# Approximate values from a learned model for real and hypothetical materials (not simulated directly)

We ran ML-DFT-r2SCAN on the (310) surface of GaF3 (P4/mbm) (from the bulk band edges) and found that its ionization potential is 11.63 eV. We ran ML-DFT-HSE06 on the (10-3) surface of Ca4Ta2O9 (P21/c) (from the bulk band edges) and found that its ionization potential is 7.28 eV.